Predictions of a model fitted to DFT for materials that may not exist

Cs₂TlGa₃F₁₂ (#166) by ML-DFT-r2SCAN → effective mass of a hole (m*_h) 10.9 m_0
BaSrSnO4 (I213) by ML-DFT-r2SCAN → electron band mass 0.42 m_0
ErCuBi (#62), Bi_Cu + Cu_Bi antisite pair, charge: 0 by ML-DFT-r2SCAN → energy cost of swapping two nearby atoms 2.29 eV
GaN channel with a La₀.₇Al₀.₃O₁.₅ dielectric by ML-r²SCAN with hybrid band edges (remark: a learned potential made the glass; this method failed a lab check) → conduction band offset (La₀.₇Al₀.₃O₁.₅ relative to GaN) 1.94 eV
lithium gallate (#8) by ML-PBE0 → clamped-ion dielectric permittivity ε(∞) 2.98
Ca₂LaRh₉ (0001) surface (#166) by ML-DFT-r2SCAN → E_vac − E_F 2.67 eV
CaCu₂O₃ (#15) by ML-r²SCAN+U+rVV10 → average hole effective mass 1.96 m_0
amorphous Mn58Ta42 oxynitride with 33% N by ML-r²SCAN with HSE06's shift (remark: a learned potential made the glass; this method failed a lab check) → estimated Tauc gap 3.34 eV
C₉H₁₁Br₂CoO₅ (#2) by ML-r²SCAN+rVV10 → electron band mass 16.6 m_0
double perovskite Sr₂DyNbO₆, V_Nb[0] center, at the Nb-rich extreme by ML-DFT-r2SCAN → E_f 16.49 eV
Co₆FCuB₄ (110) surface (#6) by ML-DFT-r2SCAN → surface energy per unit area 2.05 J/m^2
La₂₁U₁₄Os₅Ru₂₈Pt (112̄0) surface (#156) by ML-RPBE → *CO adsorption energy ΔE from RPBE -1.99 eV
La₂SrSnO₆ (#14), temperature: 300 K by ML-DFT-r2SCAN → isotopically pure lattice thermal conductivity 2.33 W/m·K
P-6m2 WC(10-10) on Cmcm LaRh(010) by ML-r²SCAN+rVV10 (remark: this method failed a lab check) → ideal work of separation (W_sep) 2.84 J/m^2
LiAlGe (F-43m), interstitial Li by ML-DFT-HSE06 (remark: further charges may be stable) → (+/0) thermodynamic transition level above the valence band edge 0.37 eV
lithium scandate (0001) surface (#164) by ML-DFT-r2SCAN → E_vac − E_VBM 4.27 eV
ordered Sn₀.₂₅Ge₀.₇₅O₂ (#71), Nb_Sn center by ML-r²SCAN with HSE06 band edges (remark: further charges may be stable) → (+/0) thermodynamic transition level above the valence band edge 2.86 eV
TaRhSi (#129) by ML-DFT-r2SCAN → shear modulus 116 GPa
tetragonal CsAuCl₃ (001)/chalcopyrite CuInTe₂ (001) heterojunction, fit 4 by ML-r²SCAN+rVV10 with HSE06 band edges → valence band offset (CsAuCl₃ relative to CuInTe₂) -0.06 eV
HfGa3 on SiGe(001) by ML-DFT-r2SCAN → interfacial energy per unit area (γ_int) 1.00 J/m^2
Sr₂PtBi (#225) by ML-r²SCAN+rVV10 (remark: without LO-TO splitting) → highest-frequency Γ mode without LO–TO splitting 126 cm-1
Sc₉Sn₃C₂ (#164) by ML-DFT-r2SCAN → electrical resistivity at 300 K 62 uOhm cm
ZnAl4Te7 (C2) by ML-HSEsol → ε_s 9.3
Zr7C5Cl4 (P-3m1) by ML-DFT-PBEsol → E_form -1.37 eV/atom
Co₂Al₉ (#14), V_Al[0] center, at the Al-rich extreme by ML-DFT-r2SCAN → E_f 1.59 eV
amorphous Si₀.₅₃Mg₀.₄₇OxNy (N/(N+O) = 0.39) by an ML model of a learned potential → density (d) 2.80 g cm⁻³
GaN channel with a Ge₃Y₄ dielectric by ML-r²SCAN with hybrid band edges (remark: a learned potential made the glass; this method failed a lab check) → conduction band offset (Ge₃Y₄ relative to GaN) 0.72 eV
ZnCuF₄ (#14) by ML-r²SCAN+U → electron band mass 14.8 m_0
NaO2 (Cccm), (110) surface by ML-DFT-r2SCAN → E_vac − E_VBM 4.38 eV
KRuI₃Br₂Cl (#9) by ML-r²SCAN+rVV10 → E_form -0.67 eV/atom
gadolinium pyrogermanate (#92) by ML-DFT-HSE06 → clamped-ion dielectric permittivity ε(∞) 3.42
ScCu4In (F-43m), neutral Cu vacancy, Cu-rich by ML-DFT-r2SCAN → E_f 1.23 eV